Machine-learning estimates, not calculations

| Formula | Theory | Remark | Work of separation [J/m^2] |
|---|---|---|---|
| SrPd5(10-10) (P6/mmm) grown on LiGa(100) (Fd-3m) | estimated r2SCAN+rVV10 | - | 3.42 |
| Y(0001) bonded to CaTiO3(100) | estimated r2SCAN+rVV10 | this method failed a lab check: a work of adhesion's change between two substrates | 2.25 |
| Pnma Fe3C(010) on Fd-3m YNi2(110) | estimated r2SCAN+rVV10 | - | 3.97 |
| I4/mmm MoSi2(110) on P4/mmm CoPt(001) | estimated r2SCAN+rVV10 | - | 4.39 |
| Ga(010) bonded to HfGeO4(001) | estimated r2SCAN+rVV10 | this method failed a lab check: a work of adhesion's change between two substrates | 0.71 |
| Na(110) bonded to La2SiO5(100) | estimated r2SCAN+rVV10 | this method failed a lab check: a work of adhesion's change between two substrates | 0.71 |
| V(110) (Im-3m) grown on ZnO(10-10) (P6_3mc) | estimated r2SCAN+rVV10 | this method failed a lab check: work of separation | 3.01 |
| Ni2Si(001) (Pnma) grown on Hf3Ge2(100) (P4/mbm) | estimated r2SCAN+rVV10 | - | 4.28 |
| P-6m2 GaSe(0001) on P2/c ZnWO4(110) | estimated r2SCAN+rVV10 | - | 0.3 |
| HoTl(100) (Pm-3m) grown on AgLaOS(001) (P4/nmm) | estimated r2SCAN+rVV10 | this method failed a lab check: work of separation | 2.7 |
| BP(110) (F-43m) grown on Rb2Se(110) (Fm-3m) | estimated r2SCAN+rVV10 | - | 0.64 |
| P6/mmm HfB2(0001) on P6/mmm YSi2(11-20) | estimated r2SCAN+rVV10 | - | 3.5 |